Task: estimate the ML-DFT-HSE06 result for a Mn_Zn center in ZnAl2S4 (zinc aluminum sulfide) in Fd-3m, no. 227 (remark: further charges may be stable).
Answer: transition level above valence band (+1/0) 0.2 eV

Task: estimate the ML-r²SCAN+rVV10 result for Ba4As2Te in Fd-3m, no. 227.
Answer: electron effective mass 0.4 electron masses

Q: What does ML-r²SCAN+rVV10 with HSE06 band edges give for a cubic NaCl(100)/orthorhombic TlF(100) stack?
A: The valence offset (film less substrate) is -1.3 eV.

Q: What does ML-r²SCAN with HSE06 band edges give for a Si_Cu center in Cu2CdSiO4 in Pmn21, no. 31 (Δμ at the growth limit of lowest defect ΔH_f) (remark: further charges may be stable)?
A: The formation energy with Fermi level in mid gap is 4.1 eV.

Task: estimate the ML-DFT-r2SCAN result for amorphous Ta62Si24Al14 oxynitride with 38% N (remark: a learned potential made the glass).
Answer: static dielectric constant 16

Task: estimate the ML-DFT-HSE06 result for the (01-15) surface of LiScHf2S6 in R-3 (from the bulk band edges).
Answer: ionization energy 6.7 eV

Q: What does ML-r²SCAN+rVV10 with HSE06 band edges give for a rhombohedral Ba3Nb2O8(01-15)/orthorhombic KO(010) stack?
A: The valence offset (film less substrate) is -2.5 eV.

Task: estimate the ML-DFT-HSE06 result for LiP3O8 in Cc, no. 9.
Answer: electronic permittivity 2.4